We used a machine-learned model to estimate what the named method would give for every value below; these are not calculations or measurements. Some random noise has been added.

Entry for a vacancy whose nearest neighbours include three B and one Sn in diamond cubic Si (Fd-3m, No. 227): ML-HSE06 hybrid DFT total binding energy (fully separated minus clustered, neutral charge states throughout) = 2.6 eV.
The ML-HSE06 hybrid DFT number for the binding energy of the complex (neutral pair from neutral constituents, > 0 is attractive) of the complex formed by a phosphorus-on-silicon substitution and interstitial silver in zinc-blende SiGe (#216, chemically ordered alloy) is 0.35 eV.
For the defect in diamond cubic silicon made by adding a single Sc interstitial to a monovacancy with one C substituted in its first shell, the attachment energy (one extra neutral interstitial joining a neutral cluster, positive if bound) expected from ML-HSE06 hybrid DFT is 4.66 eV.
This section concerns nickel at an interstitial site adjacent to palladium at the germanium position in zinc-blende Si0.5Ge0.5 (F-43m, #216, ordered alloy phase), whose association energy (neutral pair from neutral constituents, positive means attraction) in ML-HSE06 hybrid DFT is 1.43 eV.
Density functional theory with ML-HSE06 hybrid DFT puts the incremental binding energy (separate cluster and interstitial minus the combined complex, all neutral) for the B2V complex in Ge after capturing a single Au interstitial at 4.65 eV.
With ML-HSE06 hybrid DFT, the binding energy of the complex (isolated defects minus complex) for neutral pair from neutral constituents for a Bi(Ge)-Naᵢ pair in diamond-cubic germanium is 0.1 eV.
For diamond cubic Si (Fd-3m) containing the C_i defect attached to a vacancy with one Te on neighbouring lattice sites, the trap binding energy (last interstitial only, all species neutral, positive if trapped) at the ML-HSE06 hybrid DFT level of theory is 4.47 eV.
Q: What is the ML-HSE06 hybrid DFT binding energy (positive if they attract) (between neutral defects) for a defect pair of substitutional Te and Co in an interstitial position (Te_Ge–Co_i) in diamond-cubic Ge (Fd-3m)? A: 0.9 eV.
The ML-HSE06 hybrid DFT interstitial-to-cluster binding energy for the vacancy-dopant cluster BiV in diamond-cubic germanium after capturing an interstitial Al atom (remark: all defects neutral) is 4.2 eV.
